Please note that all values here are machine-learned estimates of the indicated method's results, not actual calculations or measurements. Some random noise has been added.

Q: What is the estimated HSE06 defect-pair binding energy for a complex of the V_C defect and the Ag-on-Si substitution at nearest-neighbour separation in 3C-SiC (remark: all defects neutral)? A: 4.49 eV.
This section concerns an extra Mo atom between lattice sites and the Bi-on-O substitution side by side in β-Ga2O3, whose binding energy (drop in energy from two distant neutral defects to one neutral pair) in estimated HSE06 is 1.87 eV.
The entry for a single Ti interstitial with one Cu atom in an interstitial position as its nearest neighbour in SnO2 (P42/mnm) records the estimated HSE06 pairing energy (isolated neutral defects minus neutral pair, positive if bound) as 0.8 eV.
Estimated pair binding strength (energy by which the neutral pair lies below its separate neutral constituents) for the nearest-neighbour pair of the Fe interstitial and Fe on the Si sublattice in SiC (P63mc) (estimated HSE06): about 3.0 eV.
The estimated HSE06 value of the binding energy (neutral pair relative to its separate neutral parts, positive if bound) for the product of an extra Al atom on the monolayer falling into a vacancy on the Mo sublattice in monolayer MoS2 is about 5.4 eV.
For the defect binding energy (pair and separate parts all uncharged, positive means bound) of the 1NN complex of Zr at an interstitial site with the C_i defect in InP (F-43m), estimated HSE06 yields 1.79 eV.
Estimated pair binding energy for a single Te atom replacing As immediately neighbouring a single Ta atom replacing Al in AlAs (F-43m) (remark: all defects neutral) (estimated HSE06): 0.0 eV.
For the nearest-neighbour pair of Cl on the O sublattice and H on the O sublattice in LaAlO3 (remark: all defects neutral), estimated HSE06 gives the pair binding energy as 2.8 eV.
Method: estimated HSE06; property: neutral complex binding energy; structure: the nearest-neighbour pair of a single Zn interstitial and substitutional N on the O site in bixbyite In2O3; value: 2.9 eV.
Property: association energy (energy released on pairing, with all species neutral); system: one O atom in place of a host Se atom next to Ni at an interstitial site in ZnSe; estimated HSE06 value: about 0.7 eV.
Estimated HSE06 neutral-pair binding energy (positive when the pair is more stable than its separate neutral parts) for one Cl atom in an interstitial position and the Se-on-O substitution on neighbouring sites in ZnO: 0.7 eV.
The value we adopt for the estimated HSE06 pairwise binding energy of the first-neighbour pair formed by Hf occupying one Ga site and the Mo interstitial in GaSb (remark: all defects neutral) is about 0.97 eV.
Density functional theory with estimated HSE06 puts the neutral complex binding energy for a pair of adjacent defects in CeO2 (Fm-3m) comprising a single Fe interstitial and vanadium on the Ce sublattice at about 3.75 eV.
Estimated pair binding energy (neutral charge states, negative if unbound) for Na at an interstitial site and W at an interstitial site on neighbouring sites in GaP (estimated HSE06): 0.9 eV.
Entry for a pair of adjacent defects in rutile SnO2 comprising an extra Sc atom between lattice sites and Te substituting for O (remark: all defects neutral): estimated HSE06 pairwise binding energy = 0.1 eV.
The entry for a defect pair in bixbyite Y2O3 with one B atom in an interstitial position next to substitutional Se on the O site records the estimated HSE06 pair binding energy (energy of the isolated neutral defects minus that of the neutral pair) as 0.4 eV.
[estimated HSE06] The neutral-pair binding energy (positive when the pair is more stable than its separate neutral parts) for the S interstitial adjacent to substitutional F on the O site in α-quartz SiO2 is 3.2 eV.
In the estimated HSE06 description of S at an interstitial site directly beside a single W interstitial in polar orthorhombic HfO2, the complex binding energy (sum of the two neutral formation energies minus that of the neutral pair) is 4.6 eV.
